Output of a DFT surrogate for materials that may not exist.

ML-RPBE run on HfTiSi2 (space group P4/mmm), (110) surface finished: O adsorption energy (RPBE) = -1.1 eV
an ML model of the study of adsorption in HSE06+D4 (starting from r2SCAN's structures) run on FeGe2 (space group P6/mmm), (10-11) surface finished: adsorption energy E_ads of CO calculated using HSE06 with the D4 dispersion correction = -1.2 eV
an ML model of the study of adsorption in HSE06 (starting from r2SCAN's structures) run on In3Au2Zn3(001) (space group Cmcm, #63) finished: ΔE_H* (HSE06) = 0.3 eV
ML-RPBE run on OsP (space group Cmc21), (110) surface finished: S adsorption energy (RPBE) = -0.9 eV
ML-RPBE run on La4P2PtAu(01-12) (space group R-3m, #166) finished: ΔE_OH* (RPBE) = -1.5 eV
ML-RPBE run on Sn3Cu2Sr2(112) (space group Cmcm, #63) finished: N adsorption energy (RPBE) = 0.6 eV
ML-RPBE run on K2Ba2GaGe2 (space group R-3m), (0001) surface finished: C adsorption energy (RPBE) = 4.0 eV
ML-BEEF-vdW, on RPBE's structures run on Sn2Zr7C6(0001) (space group P-3m1, #164) finished: adsorption energy ΔE_O calculated with the BEEF-vdW functional = 0.1 eV
ML-RPBE run on InSc10YN8(100) (space group I4mm, #107) finished: N adsorption energy (RPBE) = -2.4 eV
ML-RPBE run on Ti4CoSi (space group P4/mcc), (101) surface finished: O adsorption energy (RPBE) = -2.9 eV
ML-RPBE run on Co9Si4B2(001) (space group I-42m, #121) finished: H adsorption energy (RPBE) = -0.3 eV
ML-RPBE run on MnCo4Ge3Rh2(110) (space group Fm-3m, #225) finished: H adsorption energy (RPBE) = -0.6 eV